ZrZn2 [P63/mmc] by ML-DFT (r2SCAN) -> Pugh ratio (K/G) 1.54
SbGaAl2 [P4/mmm] by ML-DFT (r2SCAN) -> Pugh ratio (K/G) 3.57
tetragonal ordered VCo2Ge0.5Si0.5 [P4/mmm, #123] by ML-DFT (r2SCAN) -> Pugh ratio (K/G) 2.16
tetragonal MgLa2BaS5 [I4/mcm, #140] by ML-DFT (r2SCAN) -> Pugh ratio (K/G) 1.82
hexagonal Zr2MgC [P6_3/mmc, #194] by ML-DFT (r2SCAN) -> Pugh ratio (K/G) 2.49
triclinic Ga2As4O9 [P-1, #2] by ML-DFT (r2SCAN) -> Pugh ratio (K/G) 1.40
tetragonal Sr5Sb2OS [P4/mmm, #123] by ML-r2SCAN+rVV10 -> Pugh ratio (K/G) 1.47
orthorhombic W2TiSi6 [C222, #21] by ML-DFT (r2SCAN) -> Pugh ratio (K/G) 1.233
Sc2TiRu3 [Ia-3] by ML-DFT (r2SCAN) -> Pugh ratio (K/G) 2.40
Mn3PdO8 [R-3m] by ML-r2SCAN+U -> Pugh ratio (K/G) 1.58
monoclinic V2InCuO8 [C2/c, #15] by ML-DFT (r2SCAN) -> Pugh ratio (K/G) 2.27
hexagonal GaCr3C2 [P6_3/mmc, #194] by ML-DFT (r2SCAN) -> Pugh ratio (K/G) 1.62
cubic Nb2Ca2Te7 [Fd-3m, #227] by ML-DFT (r2SCAN) -> Pugh ratio (K/G) 2.94
orthorhombic PdLa3Ge3 [Imm2, #44] by ML-DFT (r2SCAN) -> Pugh ratio (K/G) 2.36
tetragonal AlTmGe [I4_1/a, #88] by ML-DFT (r2SCAN) -> Pugh ratio (K/G) 1.52
tetragonal Mg5Si2P [I4/mcm, #140] by ML-DFT (r2SCAN) -> Pugh ratio (K/G) 1.52
Ta3ZnN [Cmcm] by ML-DFT (r2SCAN) -> Pugh ratio (K/G) 2.19
monoclinic Co2Sr2Si2N [C2/m, #12] by ML-DFT (r2SCAN) -> Pugh ratio (K/G) 1.45
Ru(SbO4)F [C2/c] by ML-r2SCAN+U -> Pugh ratio (K/G) 1.79
SrMg2Ga6Co3 [Immm] by ML-DFT (r2SCAN) -> Pugh ratio (K/G) 1.64
Heusler Pd2YSb by ML-DFT (r2SCAN) -> Pugh ratio (K/G) 5.34
monoclinic MgRb2GeO4 [Pc, #7] by ML-DFT (r2SCAN) -> Pugh ratio (K/G) 2.40
tetragonal In4HfMg3 [P4/mmm, #123] by ML-DFT (r2SCAN) -> Pugh ratio (K/G) 2.27
monoclinic CdNaSbS3 [C2/c, #15] by ML-r2SCAN+rVV10 -> Pugh ratio (K/G) 1.81